# Properties predicted by machine learning for real and hypothetical materials

Q: What does ML-r²SCAN+rVV10 with HSE06 band edges give for ZnO(11-20) [P63mc] covered by PbS(100) [Fm-3m]?
A: The valence band step from ZnO to PbS is 1.94 eV.

Q: What does ML-r²SCAN+rVV10 give for Sn-terminated Zr2SnC(0001) covered by Pd(111) (remark: this method failed a lab check)?
A: The work of separation is 3.68 J/m^2.

Task: estimate the ML-r²SCAN+rVV10 result for amorphous Si49Hf29Ta22 oxide (remark: a learned potential made the glass).
Answer: density 5.24 g cm⁻³

Q: What does ML-DFT (r2SCAN) give for hexagonal LiS3Th2 (space group P63/mmc)?
A: The predicted energy band gap is 0.00 eV.

Q: What does ML-r²SCAN+rVV10 give for the TaC(100)/1L SnS junction?
A: The unrelaxed work of adhesion is 0.83 J/m^2.

Q: What does ML-r²SCAN+U give for rhombohedral K2NiO6Pt3 (space group R-3m)?
A: The ħω_p is 2.01 eV.

Task: estimate the ML-r²SCAN+U result for a (001) slab of triclinic Fe9O32P8Zn3 (space group P-1) (from the bulk band edges).
Answer: ionization energy 5.39 eV

Q: What does ML-hybrid DFT (HSE06) give for HgZn3Te4 (space group Pmn21)?
A: The predicted energy band gap is 1.67 eV.

Q: What does ML-r²SCAN+rVV10 give for Nb0.58Y0.42O0.585N0.997 glass (remark: a learned potential made the glass)?
A: The density is 5.31 g cm⁻³.

Q: What does ML-PBEsol+U give for rhombohedral F6GeHg (space group R-3) (remark: without LO-TO splitting)?
A: The highest-frequency Γ mode without LO–TO splitting is 617 cm⁻¹.

Q: What does ML-DFT (r2SCAN) give for a (102) slab of orthorhombic B4ReRh (space group Pmma)?
A: The surface energy per unit area is 2.91 J/m^2.

Q: What does ML-r²SCAN and r²SCAN+rVV10 give for Rb2K3AgP2 (space group P63/mmc)?
A: The ε∞ is 5.42.

Q: What does ML-r²SCANh give for rhombohedral Be8HfO24Ti7 (space group R-3m)?
A: The predicted energy band gap is 3.88 eV.

Q: What does ML-DFT (r2SCAN) give for AlGaAs2(001) contacted by ScSi?
A: The interfacial energy γ is -0.17 J/m^2.

Task: estimate the ML-r²SCAN+rVV10 result for CoB(001) [Pnma] on CaPdF6(11-20) [R-3] (remark: this method failed a lab check).
Answer: work of separation 3.25 J/m^2

Q: What does ML-r²SCAN+rVV10 give for NaBeInCl4 (space group P21/m)?
A: The CBM effective mass is 0.94 mₑ.

Task: estimate the ML-r²SCAN+rVV10 result for NbWS4 (2L) (remark: this method failed a lab check).
Answer: work of separation 0.381 J/m^2

Q: What does ML-DFT (r2SCAN) give for Ba2Ir (space group P63/mmc)?
A: The resistivity ρ at 300 K is 63 μΩ·cm.

Task: estimate the ML-r²SCAN+rVV10 result for bilayer MgCd3Cl2(OH)6 (remark: this method failed a lab check).
Answer: work of separation 0.466 J/m^2

Q: What does ML-DFT (r2SCAN) give for a dilute Ag solute in Sn (space group I41/amd)?
A: The impurity solution energy relative to its pure element is 0.42 eV.

Task: estimate the ML-r²SCAN+rVV10 result for trigonal Hg2Te5Zn3 (space group P321).
Answer: mh* 0.56 mₑ

Task: estimate the ML-HSE06 on a learned potential's paths result for Bi migration by the interstitial mechanism in Ba2BiInO6 (space group Pn-3) (charge: 2, path: the easiest).
Answer: activation energy for migration 0.85 eV

Q: What does ML-r²SCAN+rVV10 give for tetragonal Ac2O4Pt (space group I4/mmm)?
A: The bulk elastic modulus is 143 GPa.

Q: What does ML-r²SCAN+rVV10 give for a (0001) slab of hexagonal Pd2Ru (space group P63/mmc)?
A: The surface energy per unit area is 1.74 J/m^2.

Q: What does ML-r²SCAN+rVV10 give for TlGdSe2 (space group R-3m) (remark: without LO-TO splitting)?
A: The highest-frequency Γ mode without LO–TO splitting is 166 cm⁻¹.

Q: What does ML-DFT (r2SCAN) give for a (20-1) slab of monoclinic Ge2O14Sr8Te (space group C2) (from the bulk band edges)?
A: The ionization energy is 4.09 eV.

Task: estimate the ML-r²SCAN+rVV10 result for KYbSe2 (space group R-3m).
Answer: predicted energy band gap 0.00 eV

Task: estimate the ML-r²SCAN+rVV10 result for triclinic BrC6F15N4O2 (space group P1).
Answer: mh* 21.1 mₑ

Q: What does ML-HSE06 with spin–orbit coupling give for the junction between AlGaSb (50% Al) and AlAsSb (37.5% Sb), pseudomorphic on GaSb(001) (remark: this method failed a lab check)?
A: The valence band step from AlAs0.625Sb0.375 to Al0.5Ga0.5Sb is 0.38 eV.

Task: estimate the ML-DFT (r2SCAN) result for the V_S^0 defect in tetragonal AsRa4S3Zn (space group P4/nmm) (S-rich).
Answer: energy of formation 4.84 eV

Task: estimate the ML-DFT (r2SCAN) result for B2O3 (space group Cc).
Answer: bulk elastic modulus 176 GPa

Task: estimate the ML-hybrid DFT (HSE06) result for the (001) surface of SrMoO3 (space group P21/m) (from the bulk band edges).
Answer: ionization energy 4.32 eV